a-Fe–W–B (65 at.% Fe, 5 at.% W and 30 at.% B) by ML-DFT (r2SCAN) (remark: a learned potential made the glass) -> dens. 8.08 g/cc